A fitted model's guesses (not first-principles results)

1. InCr2ScB6S15 (P-1, triclinic): ML-r2SCAN T_CW 10 K